Machine-learning estimates, not calculations

With surrogate r²SCAN+rVV10, we obtain for a Nb21S8(110) (I4/m)/Cu6Sn5(001) (C2/c) stack an interfacial work of separation of 3.58 J/m².